Estimates for ideal, clean interfaces

Pn-3m Cu2O(110) on P21/m TiS3(001)
functional: ML-predicted r²SCAN+rVV10
separation work: 0.9 J m-2